Estimated by a model fitted to DFT

{"formula": "Nb₂Se (001) [C2/m] on a vanadium aluminum carbide (0001) [P6₃/mmc] substrate", "xc": "surrogate r2SCAN+rVV10", "work of separation [J/m²]": 2.84}